Surrogate-model predictions

A complex of a Cr interstitial and a Li interstitial in HfZrO4 (space group Pc) (an ordered alloy) was studied in ML-predicted HSE06, where its binding energy (positive if they attract) (between neutral defects) equals 0.86 eV.
Within ML-estimated HSE06, a complex of arsenic replacing a hafnium atom and rhenium replacing a hafnium atom in monoclinic HfO2 (remark: shallow levels aren't counted) is found to have a thermodynamic 0/-1 level above the valence band of 4 eV.